| Formula | Symmetry | Theory | Result |
|---|---|---|---|
| Ba2Pa2O7 | Cmcm | ML-DFT-r2SCAN | volume 17.4 Å³/atom |
| orthorhombic perovskite-structured LaScO3 (010) covered by CuZn (110) | - | ML-r²SCAN+rVV10 | spacing 1.96 Å |